{"compound": "Tm6Ni4Sb3As3O28", "space_group": "P-1", "method": "ML-r2SCAN", "conduction-band effective mass [m_e]": 0.5}
{"compound": "K2Mn2VAg3Cl12", "space_group": "C222", "method": "ML-r2SCAN+U", "remark": "without LO-TO splitting", "highest Γ-point phonon frequency [cm^-1]": 305}